Estimated by a model fitted to DFT

Fm-3m CsH(110) on Fm-3m SrCl2(110) | ML-estimated r2SCAN+rVV10 | work of separation: 0.45 J/m²
D0a Cu<sub>3</sub>Al(001) deposited on α-SeO<sub>2</sub>(100) | ML-estimated r2SCAN+rVV10 (remark: this method failed a lab check: work of separation) | work of separation: 0.83 J/m²
α-Al(100) deposited on cubic Nb<sub>3</sub>Sn(100) | ML-estimated r2SCAN+rVV10 | work of separation: 3.38 J/m²
trigonal CuScS<sub>2</sub>(11-20) deposited on orthorhombic SrZnO<sub>2</sub>(001) | ML-estimated r2SCAN+rVV10 | work of separation: 1.84 J/m²
cubic ScPt(111) deposited on tetragonal BaMoO<sub>4</sub>(001) | ML-estimated r2SCAN+rVV10 (remark: this method failed a lab check: work of separation) | work of separation: 1.36 J/m²
monoclinic Y<sub>2</sub>SiO<sub>5</sub>(11-1) deposited on cubic Mg<sub>2</sub>Sn(111) | ML-estimated r2SCAN+rVV10 | work of separation: 1.08 J/m²
Cmc21 Sr2Nb2O7(010) on R-3m KSmS2(10-14) | ML-estimated r2SCAN+rVV10 | work of separation: 0.77 J/m²
Fd-3m Ti2C(110) on R-3 ZnSnF6(01-12) | ML-estimated r2SCAN+rVV10 (remark: this method failed a lab check: work of separation) | work of separation: 3.82 J/m²
α-V<sub>3</sub>S(100) deposited on orthorhombic Nb<sub>2</sub>B<sub>3</sub>(010) | ML-estimated r2SCAN+rVV10 | work of separation: 4.58 J/m²
orthorhombic SiSe<sub>2</sub>(100) deposited on orthorhombic Ca<sub>2</sub>SnO<sub>4</sub>(010) | ML-estimated r2SCAN+rVV10 | work of separation: 0.32 J/m²
body-centered cubic Na(111) deposited on cubic GeTe(100) | ML-estimated r2SCAN+rVV10 (remark: this method failed a lab check: work of separation) | work of separation: 0.76 J/m²
fluorite-type PtIn<sub>2</sub>(111) deposited on rutile-type IrO<sub>2</sub>(101) | ML-estimated r2SCAN+rVV10 | work of separation: 1.61 J/m²
face-centered cubic Ag(100) deposited on tetragonal CdGeAs<sub>2</sub>(110) | ML-estimated r2SCAN+rVV10 (remark: this method failed a lab check: work of separation) | work of separation: 1.3 J/m²
hexagonal NbSe<sub>2</sub>(0001) deposited on rhombohedral Bi(01-15) | ML-estimated r2SCAN+rVV10 | work of separation: 0.47 J/m²
Im-3m Ir3Ge7(100) on P4/nmm LaOCl(001) | ML-estimated r2SCAN+rVV10 (remark: this method failed a lab check: work of separation) | work of separation: 0.45 J/m²
I41md TaAs(001) on I41/amd Mo2N(101) | ML-estimated r2SCAN+rVV10 | work of separation: 4.54 J/m²